By comparison, the ML-estimated elastic constant C44 of Pd2Mn0.85Li0.15Ga is 62 GPa.